Task: estimate the ML-r²SCAN with spin–orbit coupling result for K4VH2ICl10 (P-1).
Answer: r2SCAN gap with the coupling 0.87 eV

Task: estimate the ML-r²SCAN with spin–orbit coupling result for KYSi₂O₆ (C2/c).
Answer: r2SCAN gap with the coupling 5.68 eV

Task: estimate the ML-r²SCAN with spin–orbit coupling result for CsSi₃Br₈ (Cmcm).
Answer: r2SCAN gap with the coupling 1.61 eV

Q: What does ML-r²SCAN with spin–orbit coupling give for GdIn₃SiTeO₇ (I2₁2₁2₁)?
A: The r2SCAN gap with the coupling is 1.45 eV.

Task: estimate the ML-r²SCAN with spin–orbit coupling result for AgSAsO6 (P-31c).
Answer: r2SCAN gap with the coupling 1.48 eV

Task: estimate the ML-r²SCAN with spin–orbit coupling result for SrCaSc₄O₈ (strontium calcium scandium oxide) (R3m).
Answer: r2SCAN gap with the coupling 4.15 eV

Task: estimate the ML-r²SCAN with spin–orbit coupling result for TlPu(SO₄)₂ (C2/m).
Answer: r2SCAN gap with the coupling 1.20 eV

Q: What does ML-r²SCAN with spin–orbit coupling give for Na₃Ca₂NpTe₆ (sodium calcium neptunium telluride) (C2/m)?
A: The r2SCAN gap with the coupling is 0.36 eV.

Task: estimate the ML-r²SCAN with spin–orbit coupling result for C₁₃H₁₀ClFO₃S₂ (P1̄).
Answer: r2SCAN gap with the coupling 2.72 eV

Q: What does ML-r²SCAN with spin–orbit coupling give for HgZnOS (Fddd)?
A: The r2SCAN gap with the coupling is 0.64 eV.

Q: What does ML-r²SCAN with spin–orbit coupling give for C₁₉H₁₄Cl₂O₂ (C2/m)?
A: The r2SCAN gap with the coupling is 2.56 eV.

Q: What does ML-r²SCAN with spin–orbit coupling give for Rb₃H₂Cl (P3̄m1)?
A: The r2SCAN gap with the coupling is 3.67 eV.